- TlNbO₃ (Pbcm): ML-r2SCAN + SOC r2SCAN band gap with spin-orbit coupling 2.26 eV
- Mg₂Ta₂O₇ (C2/m), W on the Ta site (W_{Ta}): ML-HSE06 (remark: further charges may be stable) (0/-) charge transition level below the CBM 0.90 eV
- Na₃OCl(110) on a LaP(100) substrate: ML-r2SCAN+rVV10 interfacial dipole energy -2.24 eV
- AgAu₄In (C2/m): ML-r²SCAN ρλ product along the least favorable axis 11.2 ×10⁻¹⁶ Ω m²
- LaRhNiSnSb (P4/nmm): ML-r²SCAN B/G 2.70
- YCu₄Au₃O₁₂ (Im3̄): ML-r²SCAN vibrational contribution to the free energy at 50 K 64.3 meV/atom
- Gd₃MoO₇ (Pnma), at a temperature of 300 K: ML-r2SCAN+U lattice thermal diffusivity αL 0.94 mm²/s
- Ni2Ge (P63/mmc): ML-r²SCAN lowest-energy plasmon 18.7 eV
- ZnMo₆Te₈ (R3̄): ML-r²SCAN elastic constant C44 22.2 GPa
- K₂Si(IO₃)₆ (R3̄), at a temperature of 300 K: ML-r²SCAN lattice thermal diffusivity αL 0.79 mm²/s
- MgAl₂SnO₆ (R3̄): ML-r²SCAN Young's modulus 255 GPa
- Zr₄Ti₃GeS₁₂O₄ (P3), Zr-on-Ge antisite (Zr_{Ge}), growth conditions giving the lowest defect formation energy: ML-r2SCAN with HSE06 band edges (remark: further charges may be stable) formation energy (charge 0, Fermi level at VBM) 1.08 eV